Estimates, from a fitted model

For each compound: ML-estimated direct bandgap [electron volts]; ML-estimated bulk modulus B [gigapascals]; ML-estimated T_m [kelvins]
AlSiAgSe₄ = 3.1, 41.2, 1100
Fe₂OSe = 1.3, 64, 1400
K₅Ca₂CdSiAs₅ = 1.7, 30.2, 1200
Li₃S₄V = 2.6, 23.3, 1000
Ag₂S₈Si₂Sr₃ (space group I4̄3d) = 3.4, 51, 1400
Al₄In₅CuP₁₀ = 1.5, 75, 1300
Li2CuCl4 = 2.7, 25.9, 650
SrHoAgSe3 = 2.4, 51, 1500
RhSi₃As₃ = 1.4, 109, 1300
Rb₃Ho₆MnAg₉Te₁₆ = 1.1, 35.4, 1200
Si₀.₀₄₅₁Se₀.₀₀₀₉Ge₀.₉₄₅Mg₀.₀₀₉ = 1.0, 72, 940
AgAs₅S₈ (space group Fd3̄m) = 1.5, 27.4, 660
Ca₃La₂S₆ = 3.3, 57, 1900
MnTe₀.₉₈Se₀.₀₂S₃ = 1.7, 33.8, 850
Cs₂AgBiI₃.₅₁Br₂.₄₉ = 2.2, 20.4, 810
La₁.₃Bi₀.₇S₃ = 1.8, 62, 1600
Al₀.₄In₀.₆As = 1.5, 67, 1300
Cs₄Tl₉(BaS₃)₄ = 2.2, 22.3, 1100
PrZn3As3 = 0.9, 65, 1400
PrVSe4 = 1.1, 50, 1300
BTe2 (space group P63/mmc) = 1.5, 21.9, 880
Ca2P3O (space group Pnma) = 1.6, 59, 1500
Cd₀.₅Zn₀.₅O = 2.4, 132, 1700
Nd₄Al₂Tl₂Se₇S₃ = 2.2, 43.0, 1400
Ba₀.₀₉₄Sr₀.₀₀₆MnO₂ = 1.6, 138, 1700
CuBiMo2S8 = 1.1, 43.6, 1100
SrHoCuS₃ (space group Pnma) = 2.6, 63, 1600
SnO0.81Se0.19 = 1.8, 33.8, 1100
ZnH2Br4 = 5.5, 9.7, 320
Li₂YbCo₂O₈ = 1.3, 103, 1200
Cs₂AgBiBr₅.₄₈I₀.₅₂ = 2.5, 22.6, 820